Machine-learning estimates (not first-principles results).

NaNbCl₆ in bilayer form
functional: ML-r²SCAN+rVV10
remark: this method failed a lab check
W_sep: 0.219 J/m²

bilayer CoCl2
functional: ML-r²SCAN+rVV10
remark: this method failed a lab check
W_sep: 0.207 J/m²

PtSeBr₂ in bilayer form
functional: ML-r²SCAN+rVV10
remark: this method failed a lab check
W_sep: 0.262 J/m²

bilayer SnPFO3
functional: ML-r²SCAN+rVV10
remark: this method failed a lab check
W_sep: 0.318 J/m²

ZrGeO in bilayer form
functional: ML-r²SCAN+rVV10
remark: this method failed a lab check
W_sep: 0.419 J/m²

YCl₃ in bilayer form
functional: ML-r²SCAN+rVV10
remark: this method failed a lab check
W_sep: 0.149 J/m²

bilayer Zr5Ga2Se4
functional: ML-r²SCAN+rVV10
remark: this method failed a lab check
W_sep: 0.409 J/m²

GaSiSe₃ in bilayer form
functional: ML-r²SCAN+rVV10
remark: this method failed a lab check
W_sep: 0.256 J/m²